Surrogate-model predictions

a B6As(01-12)/AlGaN2(010) [wurtzite (10-10)] stack was studied in ML-predicted r2SCAN+rVV10, where its work per unit area to separate the interface into two free surfaces equals 3 J/m2.